| compound | functional | GB segregation free energy [eV] |
|---|---|---|
| V impurity in Ti at T = 650 K | ML-DFT-r2SCAN | -0.24 |
| Sb impurity in Ni at T = 400 K | ML-DFT-r2SCAN | -0.76 |
| O impurity in Al at T = 800 K | ML-DFT-r2SCAN | -0.30 |
| N in Al at 850 K | ML-DFT-r2SCAN | -0.32 |
| Bi impurity in Ag at T = 750 K | ML-DFT-r2SCAN | -0.31 |
| Rh in Cu at 400 K | ML-DFT-r2SCAN | -0.14 |
| I impurity in Cu at T = 450 K | ML-DFT-r2SCAN | -1.31 |
| Sn impurity in Ta at T = 800 K | ML-DFT-r2SCAN | -0.43 |